Task: estimate the ML-r2SCAN result for Hf2ZrAg4Ge [P41].
Answer: cohesive energy 4.38 eV per atom

Q: What does ML-r2SCAN give for Ca7YBe2Ag5 [C2/m, monoclinic]?
A: The net magnetization is 0.002 μB/atom.

Q: What does ML-r²SCAN+rVV10 shifted to the HSE06 gap give for Mg2V2P10H12O3 [P21]?
A: The absorption threshold for vertical transitions at α = 1 μm⁻¹ is 2.16 eV.

Task: estimate the ML-r²SCAN+U result for FeAs3(PO4)6 [R3, rhombohedral].
Answer: mass density 3.45 g/cm^3

Task: estimate the ML-HSE06 result for ordered MgSe0.2Te0.8 [I-4m2, tetragonal].
Answer: mass density 3.64 g/cm^3

Task: estimate the ML-r2SCAN result for MgV3Pd2 [Cmmm, orthorhombic].
Answer: max. atomic moment 1.75 μB

Q: What does ML-HSE06+SOC give for the junction between InAlSb (In content 12.5%) and InAlSb (In content 43.75%), (001) orientation, at the in-plane lattice constant of GaAs0.3125Sb0.6875?
A: The predicted band gap E_g of In0.4375Al0.5625Sb is 0.90 eV.

Q: What does ML-r2SCAN give for Mg3Ni2P3 [Cmcm, orthorhombic]?
A: The width of the energy range where the principal components of Re ε differ in sign is 0.000 eV.